Output of a DFT surrogate for known or invented materials

We ran ML-r2SCAN on Mg1 Ni1 Se2 (Imma) and found that its estimated electronic band gap is 0.15 eV.
When amorphous Ta71Si21Al8 oxide is calculated with ML-r2SCAN+rVV10 (remark: a learned potential made the glass), the density is 6.12 g/cm^3.